Formula; Space group; Theory; Result
Sc3Ga2Al3; P63/mmc; ML-r²SCAN; absorptive part of the interband relative permittivity at 2 eV 21.7
ScAl₃W₄N₁₂; Ama2, #40; ML-r²SCAN; Pugh's ductility index (B/G) 2.19
Zr₈O₃N₃S₂; P3̄m1, #164; ML-r²SCAN; absorptive part of the interband relative permittivity at 1 eV 44.8
Mg6InGa3Sb4As4; P-43m; ML-r²SCAN; longitudinal wave velocity 4.48 km/s